Output of a DFT surrogate for materials that may not exist (not first-principles results):

We ran ML-r2SCAN+rVV10 with HSE06 band edges on monolayer MoSSe (Se side down)/ZrC(100) (remark: this method failed a lab check) and found that its electron injection barrier is 0.47 eV.
When Zn3Ga2P4 (Pc) is calculated with ML-r2SCAN+rVV10, the estimated electronic band gap is 0.88 eV.